Machine-learning estimates, not calculations

## body-centered cubic Mo(110)/body-centered cubic W(111) interface
ML-estimated r2SCAN+rVV10 results
interface separation energy: 5.13 J/m2

## cubic VN(100)/orthorhombic CrB(111) interface
ML-estimated r2SCAN+rVV10 results
interface separation energy: 2.09 J/m2

## Au(111) on a rock salt-type VN(110) substrate
ML-estimated r2SCAN+rVV10 results
remark: this method has passed no lab check, and failed one on pairs that react
work of interfacial separation per unit area: 2.08 J/m2

## Pnma NiSi(001) on Pm-3m TmMg(110)
ML-estimated r2SCAN+rVV10 results
interface separation energy: 3.26 J/m2

## hexagonal Co(0001)/tetragonal La2O2Te(103) interface
ML-estimated r2SCAN+rVV10 results
remark: this method failed a lab check: work of separation
interface separation energy: 1.39 J/m2

## hexagonal HfB2(0001)/hexagonal ZnO(0001)A interface
ML-estimated r2SCAN+rVV10 results
remark: this method failed a lab check: work of separation
interface separation energy: 4.32 J/m2

## hexagonal InGaO3(11-20)/cubic AlAs(110) interface
ML-estimated r2SCAN+rVV10 results
interface separation energy: 1.66 J/m2

## antifluorite Ir2P(110)/3C-Ag(100) interface
ML-estimated r2SCAN+rVV10 results
interface separation energy: 2.69 J/m2

## TiN(001) on a zircon-type HfSiO4(101) substrate
ML-estimated r2SCAN+rVV10 results
remark: this method failed a lab check: a work of adhesion's change between two substrates
work of interfacial separation per unit area: 1.31 J/m2

## P4/mmm TiAlN2(110) [rock salt (100)] on Fm-3m Ag(100)
ML-estimated r2SCAN+rVV10 results
interface separation energy: 1.37 J/m2

## P-6m2 WC(10-10) on Cmcm TaB(010)
ML-estimated r2SCAN+rVV10 results
interface separation energy: 5.67 J/m2

## cubic TiRu(111)/CrSi2-type TaGe2(0001) interface
ML-estimated r2SCAN+rVV10 results
interface separation energy: 4.3 J/m2

## Ca(111) on a fluorite-type CoSi2(111) substrate
ML-estimated r2SCAN+rVV10 results
remark: this method has passed no lab check, and failed one on pairs that react
work of interfacial separation per unit area: 2.88 J/m2

## rhombohedral Bi3Se4(0001)/trigonal Ti2O(0001) interface
ML-estimated r2SCAN+rVV10 results
interface separation energy: 3.32 J/m2

## P42/nmc HfO2(001) on R-3m RbHoO2(10-14)
ML-estimated r2SCAN+rVV10 results
interface separation energy: 1.05 J/m2

## monoclinic Ta2Se3(10-1)/trigonal ZrTe2(0001) interface
ML-estimated r2SCAN+rVV10 results
interface separation energy: 0.32 J/m2

## bct In(110)/rhombohedral Al2O3(0001) interface
ML-estimated r2SCAN+rVV10 results
remark: this method failed a lab check: work of separation
interface separation energy: 0.92 J/m2

## F-43m ZnSe(110) on F-43m InP(100)
ML-estimated r2SCAN+rVV10 results
interface separation energy: 0.69 J/m2

## hexagonal Co(0001)/rhombohedral BaTiF6(01-12) interface
ML-estimated r2SCAN+rVV10 results
remark: this method failed a lab check: work of separation
interface separation energy: 0.42 J/m2

## face-centered cubic Au(111)/hexagonal Be(0001) interface
ML-estimated r2SCAN+rVV10 results
interface separation energy: 2.82 J/m2

## P-6m2 TaN(10-11) on P-3m1 SiTe2(0001)
ML-estimated r2SCAN+rVV10 results
interface separation energy: 2.8 J/m2

## tetragonal TiH2(101)/orthorhombic SnS(100) interface
ML-estimated r2SCAN+rVV10 results
remark: this method failed a lab check: work of separation
interface separation energy: 0.54 J/m2

## Pm-3m TiRe(111) on Fd-3m YPt2(110)
ML-estimated r2SCAN+rVV10 results
interface separation energy: 4.35 J/m2

## Pt(001) on an ilmenite-type MgTiO3(10−14) substrate
ML-estimated r2SCAN+rVV10 results
remark: this method failed a lab check: a work of adhesion's change between two substrates
work of interfacial separation per unit area: 1.19 J/m2